Properties predicted by machine learning for known or invented materials.

We ran ML-r²SCAN+rVV10 on ML GeS on a Co(0001) electrode and found that its rigid work of separation is 2.47 J/m². We ran ML-r²SCAN+rVV10 on ML SnS on a Cr(110) electrode and found that its rigid work of separation is 4.24 J/m². We ran ML-r²SCAN+rVV10 on ML α-In2Se3 (octahedral In down) on a Pb(110) electrode and found that its rigid work of separation is 0.55 J/m². When monolayer PtTe2 on ZrTe2 is calculated with ML-r²SCAN+rVV10, the rigid work of separation is 0.26 J/m². When monolayer BiOCl on Ru(10-11) is calculated with ML-r²SCAN+rVV10, the rigid work of separation is 0.64 J/m². When ML GaTe on a Co(0001) electrode is calculated with ML-r²SCAN+rVV10, the rigid work of separation is 0.98 J/m². We ran ML-r²SCAN+rVV10 on monolayer Bi2Te3 on Pt(111) and found that its rigid work of separation is 1.65 J/m². We ran ML-r²SCAN+rVV10 on ML Bi2Te3 on a TiSe2 electrode and found that its rigid work of separation is 0.25 J/m². We ran ML-r²SCAN+rVV10 on ML WSi2N4 on a ZrSiS electrode and found that its rigid work of separation is 0.32 J/m². When ML WSi2N4 on a TiN(110) electrode is calculated with ML-r²SCAN+rVV10, the rigid work of separation is 0.68 J/m². We ran ML-r²SCAN+rVV10 on ML SnSe2 on a NbN(100) electrode and found that its rigid work of separation is 2.34 J/m². When ML PtS2 on a Cu(110) electrode is calculated with ML-r²SCAN+rVV10, the rigid work of separation is 1.43 J/m². We ran ML-r²SCAN+rVV10 on monolayer ZrS3 on Rh(100) and found that its rigid work of separation is 3.62 J/m². We ran ML-r²SCAN+rVV10 on ML Sb2Te3 on a CoSi2(111) electrode and found that its rigid work of separation is 0.66 J/m². When ML MoS2 on a VN(100) electrode is calculated with ML-r²SCAN+rVV10, the rigid work of separation is 0.68 J/m². We ran ML-r²SCAN+rVV10 on monolayer GeSe on Sn(101) and found that its rigid work of separation is 0.51 J/m². We ran ML-r²SCAN+rVV10 on ML MoSSe (Se side down) on a Sn(101) electrode and found that its rigid work of separation is 0.39 J/m². We ran ML-r²SCAN+rVV10 on ML HfSe2 on a Ni(111) electrode and found that its rigid work of separation is 1.13 J/m². When ML HfS2 on a Re(10-10) electrode is calculated with ML-r²SCAN+rVV10, the rigid work of separation is 2.18 J/m². When ML PdS2 on a TaN(100) electrode is calculated with ML-r²SCAN+rVV10, the rigid work of separation is 3.94 J/m². We ran ML-r²SCAN+rVV10 on ML WSSe (Se side down) on an In(101) electrode and found that its rigid work of separation is 0.40 J/m². When ML WSe2 on a TaN(110) electrode is calculated with ML-r²SCAN+rVV10, the rigid work of separation is 1.20 J/m². When monolayer SnS on NbSe2 is calculated with ML-r²SCAN+rVV10, the rigid work of separation is 0.40 J/m². When ML HfS2 on an Au(110) electrode is calculated with ML-r²SCAN+rVV10, the rigid work of separation is 0.72 J/m².